Rb₄AuI₃ (Cmmm, no. 65) by ML-DFT-HSE06 -> estimated band gap 4.11 eV
SrTi2O5 (C2), (010) surface by ML-DFT-r2SCAN -> valence band maximum below the vacuum level 5.91 eV
CdPdW2O8 (P42/m), (121) surface by ML-DFT-r2SCAN -> valence band maximum below the vacuum level 6.95 eV
Sr₆Rh(CN₂)₂N₃ (P2₁2₁2, no. 18) by ML-DFT-HSE06 -> estimated band gap 1.63 eV
Ge/In₀.₃₇₅Al₀.₀₆₂₅Ga₀.₅₆₂₅P heterojunction on Ge₀.₉Sn₀.₁(001) by ML-HSE06+SOC (remark: this method failed a lab check) -> conduction-band edge of In₀.₃₇₅Al₀.₀₆₂₅Ga₀.₅₆₂₅P above that of Ge 0.31 eV
amorphous Ta73Sc27 oxide by an ML model of a learned potential -> volumetric mass density 6.09 g/cm³
orthorhombic perovskite SrNbO₃, (101) slab by ML-DFT-PBEsol -> WF 2.63 eV
Rb2HgZn3F12 (R-3m) by ML-DFT-r2SCAN -> enthalpy of formation -2.30 eV atom⁻¹